Surrogate-model predictions for possibly hypothetical materials (not calculations)

* crystalline TiWC2 on amorphous ZrO2: ML-r²SCAN (remark: a learned potential made the glass; this method failed a lab check) gate electrode EWF 4.1 eV
* cubic TaNi6Be (Fm-3m): ML-r²SCAN bulk elastic modulus 227 GPa
* monoclinic KNbPd4 (C2/c), V_K^{0}, K-rich: ML-r2SCAN+rVV10 formation enthalpy 1.5 eV
* AlAs/In0.0625Al0.125Ga0.8125P0.875Sb0.125, (001) orientation, at the in-plane lattice constant of InP: ML-HSE06 + spin-orbit coupling (remark: this method failed a lab check) CBO (In0.0625Al0.125Ga0.8125P0.875Sb0.125 − AlAs) -0.1 eV
* bilayer CdTe2Se: ML-r2SCAN+rVV10 (remark: this method failed a lab check) work of separation W_sep 0.39 J/m^2
* Ba0.5Pb0.5SnO3/LaAl0.25Lu0.75O3 on SrSnO3(001): an ML model of a dielectric-dependent hybrid + spin-orbit coupling (remark: this method failed a lab check) CBO (LaAl0.25Lu0.75O3 − Ba0.5Pb0.5SnO3) 3.7 eV
* Mn3GaGe4 (P-4n2): ML-r²SCAN bulk resistivity at room temperature 101 μΩ cm
* hexagonal Mg3Ni13B2 (P6/mmm): ML-r²SCAN predicted E_gap 0.0 eV
* AgMg (110)/GaPO4 (01−12) (berlinite type): ML-r2SCAN+rVV10 (remark: this method failed a lab check) W_sep 1.3 J/m^2
* orthorhombic Sr2MgSb2 (Cmc21), temperature: 300: ML-r2SCAN+rVV10 average lattice thermal conductivity κL at 300 K without isotope scattering (Boltzmann transport equation, r2SCAN) 2.0 W/(m K)
* hexagonal La2Ca3Ga5Si5 (P-6m2): ML-r²SCAN bulk elastic modulus 68 GPa
* triclinic Eu7Ti12Cr7Ga3Ge22 (P1): ML-r²SCAN mean linear CTE at 300 K 12 ×10⁻⁶ K⁻¹
* Y2NiBC2 (P4/nmm): ML-r²SCAN predicted E_gap 0.0 eV
* Rh3Nb deposited on a-ZrO2: ML-r²SCAN (remark: a learned potential made the glass; this method failed a lab check) gate electrode EWF 4.5 eV
* Li6Mn4P3WO17 (R3): ML-r2SCAN+U enthalpy of formation -2.4 eV per atom
* Sb3Cu (P4/mmm): ML-r²SCAN predicted E_gap 0.0 eV
* triclinic HfCu23Al8 (P-1): ML-r²SCAN predicted E_gap 0.0 eV
* monoclinic H3Zn4Bi2 (C2/m): ML-GGA-PBEsol predicted E_gap 0.0 eV
* ScPt3/H-terminated diamond (110) contact: ML-r2SCAN with HSE06 band edges (remark: this method failed a lab check) barrier height ΦBn 4.9 eV
* triclinic Ti2NbBiPd4 (P1): ML-r2SCAN, quasi-harmonic to first order αV/3 at 300 K (r2SCAN) 11 ×10⁻⁶ K⁻¹
* V (110)/C-ended WC (0001) (tungsten carbide type): ML-r2SCAN+rVV10 (remark: this method failed a lab check) W_sep 6.6 J/m^2
* trigonal Sc2HfCo3 (P-3m1), (02-21) facet: ML-r²SCAN E_surf 2.2 J/m^2
* hexagonal Y3CoAlS7 (P63): ML-r2SCAN+rVV10 electron effective mass 8 m_e
* Zn5SeS4 (I-4m2), (001) surface: ML-r²SCAN E_surf 0.7 J/m^2